Formula & Functional & Remark & Result \\
\hline
GaP$_{0.25}$As$_{0.75}$/Ga$_{0.875}$In$_{0.125}$P interface on a (001) GaAs substrate & ML-HSE06+SOC & this method failed a lab check & conduction band offset ΔE$_{c}$ (positive if lower in GaAs$_{0.75}$P$_{0.25}$) 0.00 eV \\
Ge/Ga$_{0.3125}$In$_{0.6875}$P interface on a (001) Si$_{0.4375}$Ge$_{0.5625}$ substrate & ML-HSE06+SOC & this method failed a lab check & conduction band offset ΔE$_{c}$ (positive if lower in Ge) -0.05 eV \\
AlSb$_{0.875}$As$_{0.125}$/Al$_{0.6875}$In$_{0.3125}$As interface on a (001) GaAs substrate & ML-HSE06+SOC & this method failed a lab check & conduction band offset ΔE$_{c}$ (positive if lower in AlAs$_{0.125}$Sb$_{0.875}$) 0.22 eV \\
Ge$_{0.40625}$Si$_{0.59375}$/AlAs interface on a (110) Ge substrate & ML-HSE06+SOC & this method failed a lab check & conduction band offset ΔE$_{c}$ (positive if lower in Si$_{0.59375}$Ge$_{0.40625}$) 0.20 eV \\
Zn0.75Cd0.25S0.5Te0.5/In0.75Ga0.25P on ZnSe(110) & ML-HSE06+SOC & this method failed a lab check & conduction band offset ΔE$_{c}$ (positive if lower in Zn$_{0.75}$Cd$_{0.25}$S$_{0.5}$Te$_{0.5}$) -0.26 eV \\
In$_{0.1875}$Al$_{0.8125}$As$_{0.1875}$P$_{0.8125}$/Ge interface on a (110) I substrate & ML-HSE06+SOC & this method failed a lab check & conduction band offset ΔE$_{c}$ (positive if lower in In$_{0.1875}$Al$_{0.8125}$As$_{0.1875}$P$_{0.8125}$) -0.45 eV \\
GaSb$_{0.5}$As$_{0.5}$/Mg$_{0.6875}$Zn$_{0.3125}$Se interface on a (001) GaAs substrate & ML-HSE06+SOC & this method failed a lab check & conduction band offset ΔE$_{c}$ (positive if lower in GaAs$_{0.5}$Sb$_{0.5}$) 0.07 eV \\
Ge/Ge$_{0.59375}$Si$_{0.40625}$ interface on a (001) Si$_{0.28125}$Ge$_{0.59375}$Sn$_{0.125}$ substrate & ML-HSE06+SOC & this method failed a lab check & conduction band offset ΔE$_{c}$ (positive if lower in Ge) -0.22 eV \\